At the ML-HSE06+SOC level, Al0.4375Ga0.5625As/Al0.6875Ga0.3125As0.875Sb0.125 on GaAs(001) (remark: this method failed a lab check) shows a conduction-band edge of Al0.6875Ga0.3125As0.875Sb0.125 above that of Al0.4375Ga0.5625As of -0.15 eV.

At the ML-r²SCAN+rVV10 level, In3GaAg4SnSe10 (space group Imma) shows a formation energy from the elements of -0.43 eV/atom.

According to ML-r²SCAN+rVV10, a Bi4C3Sc(10-11) slab (space group R-3m) has a work function of 3.97 eV.

At the ML-r²SCAN+rVV10 with HSE06 band edges level, I-42d CdSnAs2(110) on C2/m Ga2O3(100) shows a valence-band edge of CdSnAs2 above that of Ga2O3 of 2.91 eV.

According to ML-DFT (r2SCAN), Cs6Ba6Ca3As2O17 (space group P1) has an optical dielectric constant calculated with r2SCAN of 3.48.

According to ML-r²SCAN with HSE06's shift, amorphous Y67Ga33 oxide (remark: a learned potential made the glass; this method failed a lab check) has a predicted band gap energy by the Tauc method of 4.77 eV.

According to ML-DFT (r2SCAN), GePd2PtSr (space group P4/mmm) has a Drude plasma energy ħΩ_p of 3.61 eV.

At the ML-r²SCAN+rVV10 with HSE06 band edges level, a film of ZnF2 (100) on SrNb2O6 (010) shows a valence-band edge of ZnF2 above that of SrNb2O6 of -1.33 eV.

At the ML-DFT (r2SCAN) level, the TaPd3/O-terminated diamond (111) contact shows an interfacial energy of -3.13 J/m2.

At the ML-DFT (r2SCAN) level, Cr2Se4Zr (space group C2/m) shows a formation energy from the elements of -1.06 eV/atom.

According to ML-r²SCAN+rVV10 and HSE06, PdGeSeS2 (space group C2/m) has an ε(0) of 8.4.

At the ML-DFT (r2SCAN) level, a C7Th8(331) slab (space group Fm-3m) shows a surface energy γ of 1.18 J/m2.

At the ML-r²SCAN+rVV10 with HSE06 band edges level, NbN (100)/monolayer BiOI (remark: this method failed a lab check) shows an electron injection barrier of -0.77 eV.

According to ML-r²SCAN, quasi-harmonic to first order, Eu4Nb25Se40 (space group P2/m) has a r²SCAN orientation-averaged coefficient of linear thermal expansion at room temperature of 10.7 ×10⁻⁶ K⁻¹.

According to ML-r²SCAN+rVV10, a-ZnO-Ga2O3-SiO2 (molar ratio 56.6:20.5:22.9) (remark: a learned potential made the glass) has a Young's modulus of 89 GPa.

At the ML-r²SCAN+U level, Li2ZnPbO4 (space group P2/m) shows a valence-band hole effective mass of 1.85 m0.